A fitted model's guesses for possibly hypothetical materials.

We ran ML-r2SCAN+rVV10 with HSE06 band edges on the rhodium(111)/WSSe monolayer (S side down) junction (remark: this method failed a lab check) and found that its Schottky barrier to the conduction band is 0.80 eV.
When the cobalt(10-10)/lead iodide monolayer junction is calculated with ML-r2SCAN+rVV10 with HSE06 band edges (remark: this method failed a lab check), the Schottky barrier to the conduction band is -0.10 eV.
We ran ML-r2SCAN+rVV10 with HSE06 band edges on the molybdenum(111)/zirconium trisulfide monolayer junction (remark: this method failed a lab check) and found that its Schottky barrier to the conduction band is 0.03 eV.
We ran ML-r2SCAN+rVV10 with HSE06 band edges on monolayer GaSe on HfSiS (remark: this method failed a lab check) and found that its Schottky barrier to the conduction band is 1.40 eV.
We ran ML-r2SCAN+rVV10 with HSE06 band edges on the tin(100)/phosphorene monolayer junction (remark: this method failed a lab check) and found that its Schottky barrier to the conduction band is 0.45 eV.
We ran ML-r2SCAN+rVV10 with HSE06 band edges on monolayer PbI2 on Ag(110) (remark: this method failed a lab check) and found that its Schottky barrier to the conduction band is -0.26 eV.
When the iridium(100)/germanium monosulfide monolayer junction is calculated with ML-r2SCAN+rVV10 with HSE06 band edges (remark: this method failed a lab check), the Schottky barrier to the conduction band is 0.86 eV.
When the tungsten disilicide (110)/molybdenum disulfide monolayer junction is calculated with ML-r2SCAN+rVV10 with HSE06 band edges (remark: this method failed a lab check), the Schottky barrier to the conduction band is 0.50 eV.